ML-r2SCAN meta-GGA gives Ag3RhC6N6 (#14) a T_Debye of 195 K. ML-r2SCAN meta-GGA predicts that Zr8ON8 (R3m) has a T_Debye of 632 K.